Neural-network predictions for real and hypothetical materials (not simulated directly).

We ran ML-r2SCAN on LuTa<sub>3</sub>(PO<sub>4</sub>)<sub>6</sub> (No. 146) and found that its m<sub>dh</sub>* is 15.2 m0.
When C26H38CuN4O8 (P1) is calculated with ML-r2SCAN, the m<sub>dh</sub>* is 10.8 m0.
When NaGa<sub>4</sub>Al<sub>7</sub>O<sub>16</sub> (No. 194) is calculated with ML-r2SCAN, the m<sub>dh</sub>* is 5.8 m0.
When PuP2O6 (P42/m) is calculated with ML-r2SCAN+rVV10, the m<sub>dh</sub>* is 13.4 m0.
We ran ML-r2SCAN on lithium hexafluoroniobate (LiNbF<sub>6</sub>) (No. 148) and found that its m<sub>dh</sub>* is 28.5 m0.
We ran ML-r2SCAN+U on Y<sub>2</sub>ZnNiO<sub>6</sub> (No. 148) and found that its m<sub>dh</sub>* is 3.04 m0.
When CaPbSiO5 (C2/c) is calculated with ML-r2SCAN, the m<sub>dh</sub>* is 5.3 m0.
When Tl<sub>2</sub>Ga<sub>4</sub>S<sub>2</sub>O<sub>11</sub>F<sub>4</sub> (No. 12) is calculated with ML-r2SCAN, the m<sub>dh</sub>* is 5.2 m0.
When K<sub>2</sub>AgBr<sub>5</sub> (No. 107) is calculated with ML-r2SCAN+rVV10, the m<sub>dh</sub>* is 4.0 m0.
We ran ML-r2SCAN+rVV10 on C<sub>26</sub>H<sub>38</sub>N<sub>6</sub>Se<sub>2</sub> (No. 2) and found that its m<sub>dh</sub>* is 9.8 m0.
When MgB2S4O16 (C2/c) is calculated with ML-r2SCAN, the m<sub>dh</sub>* is 13.9 m0.
We ran ML-r2SCAN+U on Na<sub>2</sub>CrP<sub>2</sub>O<sub>7</sub> (No. 4) and found that its m<sub>dh</sub>* is 13.4 m0.
We ran ML-r2SCAN on BaY<sub>6</sub>Si<sub>3</sub>Ga<sub>6</sub>O<sub>24</sub>F<sub>2</sub> (No. 156) and found that its m<sub>dh</sub>* is 13.5 m0.
We ran ML-r2SCAN+rVV10 on triclinic KHfTl2H2IrCl14 (P-1) and found that its m<sub>dh</sub>* is 7.6 m0.
We ran ML-r2SCAN on Ag<sub>2</sub>SrP<sub>2</sub>O<sub>7</sub> (No. 2) and found that its m<sub>dh</sub>* is 8.7 m0.
We ran ML-r2SCAN on AlNbO<sub>3</sub>(SeO<sub>3</sub>) (No. 2) and found that its m<sub>dh</sub>* is 5.2 m0.
When CsFeSe2 (C2/c) is calculated with ML-r2SCAN, the m<sub>dh</sub>* is 3.22 m0.
We ran ML-r2SCAN+rVV10 on Ba2MgS2Br2 (I4/mmm) and found that its m<sub>dh</sub>* is 2.61 m0.
We ran ML-r2SCAN+rVV10 on Tl<sub>2</sub>In<sub>2</sub>PoIBr<sub>5</sub> (No. 12) and found that its m<sub>dh</sub>* is 0.99 m0.
We ran ML-r2SCAN+U on BiHfTaO<sub>6</sub> (No. 102) and found that its m<sub>dh</sub>* is 2.15 m0.
We ran ML-r2SCAN+rVV10 on RbThBi<sub>2</sub>Se<sub>6</sub> (No. 14) and found that its m<sub>dh</sub>* is 1.79 m0.
When K<sub>5</sub>AgPoO<sub>2</sub> (No. 123) is calculated with ML-r2SCAN+rVV10, the m<sub>dh</sub>* is 5.7 m0.
When BaAsFeF7 (Cc) is calculated with ML-r2SCAN+U, the m<sub>dh</sub>* is 30.3 m0.
We ran ML-r2SCAN+rVV10 on C<sub>6</sub>H<sub>5</sub>FI<sub>2</sub>O (No. 14) and found that its m<sub>dh</sub>* is 5.6 m0.